Q: What does ML-r2SCAN+rVV10 give for Y$_{6}$Te$_{2}$Se (C2/m)?
A: The cohesive energy with spin-orbit coupling is 4.87 eV/atom.

Q: What does ML-r²SCAN give for TaBiO$_{4}$ (Cmmm)?
A: The cohesive energy with spin-orbit coupling is 5.61 eV/atom.

Q: What does ML-r²SCAN give for Al$_{8}$Zn$_{16}$Ir$_{3}$Rh$_{21}$ (P6/mmm)?
A: The cohesive energy with spin-orbit coupling is 4.36 eV/atom.

Q: What does ML-r²SCAN give for Al$_{6}$W$_{5}$Si (Immm)?
A: The cohesive energy with spin-orbit coupling is 5.34 eV/atom.

Q: What does ML-r²SCAN give for AgNiBiS$_{4}$ (P$\bar{6}$)?
A: The cohesive energy with spin-orbit coupling is 3.17 eV/atom.

Q: What does ML-r2SCAN+rVV10 give for C$_{10}$H$_{16}$ClN$_{2}$S$_{4}$Tm (P$\bar{1}$)?
A: The cohesive energy with spin-orbit coupling is 4.45 eV/atom.

Task: estimate the ML-r²SCAN result for VFe$_{2}$CoNi$_{2}$ (I$\bar{4}$2m).
Answer: cohesive energy with spin-orbit coupling 4.68 eV/atom

Task: estimate the ML-r²SCAN result for Mg$_{3}$RhZn$_{2}$In$_{3}$ (P$\bar{6}$2m).
Answer: cohesive energy with spin-orbit coupling 2.44 eV/atom

Q: What does ML-r²SCAN give for La$_{2}$PdAl$_{3}$Sn$_{4}$ (P$\bar{4}$m2)?
A: The cohesive energy with spin-orbit coupling is 3.97 eV/atom.

Task: estimate the ML-r2SCAN+rVV10 result for Sr$_{2}$GeBiSb (Pmmn).
Answer: cohesive energy with spin-orbit coupling 3.29 eV/atom

Task: estimate the ML-r²SCAN result for Zr$_{2}$ScAg$_{4}$Ir (P4/mmm).
Answer: cohesive energy with spin-orbit coupling 4.42 eV/atom

Q: What does ML-r2SCAN+rVV10 give for Rb$_{2}$NaHgI$_{5}$ (Cmc2$_{1}$)?
A: The cohesive energy with spin-orbit coupling is 2.22 eV/atom.

Q: What does ML-r²SCAN give for Rh$_{5}$Sn$_{2}$Sb (Pbam)?
A: The cohesive energy with spin-orbit coupling is 4.75 eV/atom.

Q: What does ML-r2SCAN+rVV10 give for Sn3SbAg4 (I4/mmm)?
A: The cohesive energy with spin-orbit coupling is 3.00 eV/atom.

Q: What does ML-r²SCAN give for Ba2TiNb14SiGe2 (P4/mmm)?
A: The cohesive energy with spin-orbit coupling is 5.70 eV/atom.

Q: What does ML-r²SCAN give for Ra2MgPtO6 (Fm-3m)?
A: The cohesive energy with spin-orbit coupling is 4.71 eV/atom.

Task: estimate the ML-r²SCAN result for Ac2Ni2SnSb (I-42d).
Answer: cohesive energy with spin-orbit coupling 4.28 eV/atom

Task: estimate the ML-r²SCAN result for LaAu$_{2}$Zn$_{2}$ (I4/mmm).
Answer: cohesive energy with spin-orbit coupling 3.44 eV/atom

Q: What does ML-r²SCAN give for LaAl$_{4}$Bi$_{6}$Pd$_{2}$ (Pbam)?
A: The cohesive energy with spin-orbit coupling is 3.20 eV/atom.

Q: What does ML-r2SCAN+rVV10 give for VOsSe$_{4}$ (C2/m)?
A: The cohesive energy with spin-orbit coupling is 4.40 eV/atom.

Task: estimate the ML-r2SCAN+rVV10 result for La2Hf2O5Se2 (I4/mmm).
Answer: cohesive energy with spin-orbit coupling 7.02 eV/atom

Q: What does ML-r2SCAN+rVV10 give for Cs$_{2}$TcI$_{2}$At$_{4}$ (C2/m)?
A: The cohesive energy with spin-orbit coupling is 2.44 eV/atom.

Task: estimate the ML-r²SCAN result for MnAgOGa (P$\bar{4}$m2).
Answer: cohesive energy with spin-orbit coupling 3.74 eV/atom

Task: estimate the ML-r²SCAN result for LaTa$_{3}$O$_{9}$ (P2$_{1}$/m).
Answer: cohesive energy with spin-orbit coupling 7.34 eV/atom

Q: What does ML-r²SCAN give for Y$_{2}$Co$_{2}$AgSn$_{3}$ (Cm)?
A: The cohesive energy with spin-orbit coupling is 4.02 eV/atom.

Q: What does ML-r²SCAN give for ScAg$_{7}$ (Fm$\bar{3}$m)?
A: The cohesive energy with spin-orbit coupling is 3.15 eV/atom.

Q: What does ML-r²SCAN give for Mg$_{14}$CdBi (P$\bar{6}$m2)?
A: The cohesive energy with spin-orbit coupling is 1.70 eV/atom.

Task: estimate the ML-r²SCAN result for BaMgAuNi2 (Imm2).
Answer: cohesive energy with spin-orbit coupling 3.45 eV/atom

Task: estimate the ML-r²SCAN result for HfCo2P2 (I4/mmm).
Answer: cohesive energy with spin-orbit coupling 5.25 eV/atom

Q: What does ML-r²SCAN give for Hf$_{13}$MnV$_{3}$FeRu$_{15}$ (R$\bar{3}$)?
A: The cohesive energy with spin-orbit coupling is 6.49 eV/atom.

Task: estimate the ML-r2SCAN+rVV10 result for Pm$_{2}$AgHg (Fm$\bar{3}$m).
Answer: cohesive energy with spin-orbit coupling 3.58 eV/atom

Q: What does ML-r²SCAN give for Hf$_{5}$IrZn$_{2}$ (I4/mmm)?
A: The cohesive energy with spin-orbit coupling is 5.31 eV/atom.